The numbers that follow are not calculations or measurements: all are machine-learned estimates of what the specified method would give. Some random noise has been added.

We report the estimated hybrid DFT (HSE06) association energy for neutral pair from neutral constituents (isolated defects minus complex) for Au on B's site next to C on As's site in cubic BAs (F-43m) as 1.25 eV.
Next is a N substitutional on O paired with a S substitutional on O (NO–SO) in anatase titanium dioxide, where estimated hybrid DFT (HSE06) puts the binding energy E_b (neutral defects, isolated defects minus complex) at about -0.2 eV.
Estimated hybrid DFT (HSE06) puts the binding energy (positive if they attract) (between neutral defects) for the Si–Al complex (Si_Ti–Al_Ti) in anatase (TiO2) at 0.6 eV.
Within estimated hybrid DFT (HSE06), the binding energy (positive if they attract) (between neutral defects) for Pd on Si's site next to interstitial Pd in ZrSiO4 (I41/amd) comes to 6.1 eV.
In estimated hybrid DFT (HSE06), the E$_{bind}$ (positive means attraction) for neutral pair from neutral constituents associated with the antimony–hydrogen complex (Sb$_{\mathrm{O}}$–H$_{\mathrm{O}}$) in cubic Sc$_{2}$O$_{3}$ (Ia-3, No. 206) is about 0.9 eV.
Applied to yttrium substituting for scandium next to a copper interstitial in cubic Sc2O3 (Ia-3, no. 206), estimated hybrid DFT (HSE06) gives the binding energy (positive if they attract) (between neutral defects) as 0.7 eV.
The estimated hybrid DFT (HSE06) association energy (positive = bound) for neutral pair from neutral constituents for Bi on O's site next to interstitial Mo in HfO2 (Pca21) is about 3.72 eV.
If you need the pair binding energy (positive means attraction) for neutral defects for a pair made of vanadium at an interstitial site and O at an interstitial site in h-BN (P63/mmc), estimated hybrid DFT (HSE06) gives about 4.5 eV.
Our estimated hybrid DFT (HSE06) estimate of the complex binding energy (neutral pair from neutral constituents, > 0 is attractive) for the Pd-W pair (Pd_{i}–W_{i}) in cassiterite (tin(IV) oxide) is 1.6 eV.
Applied to the Mg-Sb pair (Mg_B–Sb_B) in zincblende BN, estimated hybrid DFT (HSE06) gives the complex binding energy for neutral pair from neutral constituents (energy released on pairing) as 4.4 eV.
Method: estimated hybrid DFT (HSE06); property: binding energy (positive if they attract) (between neutral defects); structure: the Au_Sc–H_O pair in cubic Sc2O3; value: 1.43 eV.
In this work, the pair binding energy (neutral charge states, negative if unbound) for the 1NN complex of F on the S sublattice with one As atom in place of a host S atom in monolayer MoS₂ at the estimated hybrid DFT (HSE06) level is 2.0 eV.
For the binding energy E_b (energy cost of separating the pair) for neutral defects for Re on In's site next to Sn on In's site in bixbyite In2O3 (Ia-3), the estimated hybrid DFT (HSE06) value is -0.7 eV.
Note that the estimated hybrid DFT (HSE06) Eb for neutral defects (positive if bound) for Y on B's site next to interstitial H in BN (F-43m) is about 1.46 eV.
[estimated hybrid DFT (HSE06)] The pairing energy (isolated defects minus complex) for neutral defects for a vacancy of O next to S on O's site in ZrSiO4 (I41/amd) is 0.3 eV.
The estimated hybrid DFT (HSE06) functional places the binding energy (energy cost of separating the pair) for neutral pair from neutral constituents for Cᵢ-Se_O in bixbyite indium sesquioxide (Ia3̄) at -0.2 eV.
We consider a vacancy of Ga next to Y on Ga's site in wurtzite GaN (P63mc), for which the estimated hybrid DFT (HSE06) binding energy (positive if they attract) (between neutral defects) is 0.5 eV.
